Output of a DFT surrogate for known or invented materials (not simulated directly).

Formula & Space group & Method & Bulk modulus [GPa] \\
\hline
Al$_{3}$Y$_{5}$La & P6$_{3}$/mcm & ML-r²SCAN & 54 \\